Provenance: each value below was estimated by a machine-learned model emulating the named method, and none was calculated or measured. Some random noise has been added.

Property: segregation energy (negative when the best interface site is more stable than a site inside the semiconductor); system: Sr (fcc) on Si(001) with the N interstitial at the interface (remark: an idealized interface); ML-predicted r2SCAN value: -2.86 eV.
We consider interstitial Zn at the plane of contact between Ta5Si3 and Ge(001) (remark: an idealized interface), for which the ML-predicted r2SCAN interface segregation energy (referenced to the dopant inside the semiconductor, negative if the best interface site attracts it) is -3.03 eV.
Note on the Pd_i defect at the interface of SiGe(001) with an overlayer of amorphous ScTaO4 (remark: an idealized interface; a learned potential made the glass): segregation energy (minimum dopant energy over interface sites minus its energy within the semiconductor) with ML-predicted r2SCAN is -1.9 eV.
Result for interstitial Sc at the buried interface of Y (hcp)-covered Si(001) (remark: an idealized interface), ML-predicted r2SCAN level, interface segregation energy (lowest-energy interface site minus semiconductor bulk site): -1.9 eV.
System: P at a site normally held by Si at the interface of Pt2Si (ThH2 type) on Si(110) (remark: an idealized interface); functional: ML-predicted r2SCAN; interfacial dopant segregation energy: about -0.9 eV.
ML-predicted r2SCAN dopant segregation energy for Mg occupying one Si site at the plane of contact between ZrMo2 (relaxed from COD 1522745) and Si(110) (remark: an idealized interface): about -3.4 eV.
The best-site segregation energy (interface minus semiconductor interior) that ML-predicted r2SCAN assigns to the Mg_Si substitutional defect at the Cr3Ga (relaxed from COD 1524415)/Si(110) interface (remark: an idealized interface) is about -2.8 eV.
In the ML-predicted r2SCAN description of the Al interstitial at an interface site in the amorphous HfSiO4/Si(001) stack (remark: an idealized interface; a learned potential made the glass), the best-site segregation energy (interface minus semiconductor interior) is -2.0 eV.
What does ML-predicted r2SCAN give for the best-site segregation energy (interface minus semiconductor interior) of the amorphous Al0.6Si0.4O1.7/Si(001) heterointerface hosting an extra Hf atom between lattice sites (remark: an idealized interface; a learned potential made the glass)? -0.03 eV.
As for an extra B atom between lattice sites located at the Ge(001)/Zr2Ag boundary (remark: an idealized interface), the bulk-to-interface segregation energy with ML-predicted r2SCAN comes out at -3.89 eV.
Note on As at a site normally held by Si at the Si(111) face beneath a layer of Sc5Si3 (remark: an idealized interface): bulk-to-interface transfer energy (dopant energy at the best interface site minus that in the semiconductor) with ML-predicted r2SCAN is about -1.7 eV.
